Estimated by a model fitted to DFT

| Crystal | Theory | Remark | Result |
|---|---|---|---|
| RuO₂ (110)–Cu₃Au (111) interface | ML-predicted r2SCAN+rVV10 | this method has passed no lab check, and failed one on pairs that react | ideal work of separation (W_sep) 1.7 J/m^2 |
| Fm3̄m LaSb (100) on a R3̄m BaNiF₆ (112̄0) substrate | ML-predicted r2SCAN+rVV10 | this method failed a lab check: work of separation | separation work 2.7 J/m^2 |
| Pm-3m ThRh3(110) on Pm-3m LaPb3(110) | ML-predicted r2SCAN+rVV10 | - | separation work 3.2 J/m^2 |
| I4₁/amd YSi₂ (001) on an I4/mmm K₂HgO₂ (001) substrate | ML-predicted r2SCAN+rVV10 | this method failed a lab check: work of separation | separation work 1.4 J/m^2 |
| Fm3̄m VN (100) on a Fm3̄m Ir (110) substrate | ML-predicted r2SCAN+rVV10 | - | separation work 3.2 J/m^2 |
| Im3̄m Ir₃Ge₇ (100) on an I4/mcm RbN₃ (112) substrate | ML-predicted r2SCAN+rVV10 | this method failed a lab check: work of separation | separation work 0.4 J/m^2 |
| I4₁md NbP (001) on a P6̄2m Pd₂Ge (101̄0) substrate | ML-predicted r2SCAN+rVV10 | - | separation work 4.1 J/m^2 |
| P6̄m2 InSe (0001) on an I4̄2d CaGeN₂ (100) substrate | ML-predicted r2SCAN+rVV10 | - | separation work 0.5 J/m^2 |